Machine-learning estimates, not calculations

Formula	Space group	System	Functional	Binding energy ((La_Hf–V_Hf)^{3-} formed from La_Hf^{-} + V_Hf^{2-}, positive = bound) [eV]
HfO2	Pca21	(La_Hf + V_Hf) complex	estimated HSE06	0.44